ML-r2SCAN predicts that SrCu₂Zn₁₀ (Fmmm, no. 69) has a width of hyperbolic range of 0.000 eV.
ML-r2SCAN gives Pt₂Al (I4/mmm, no. 139) a width of hyperbolic range of 0.000 eV.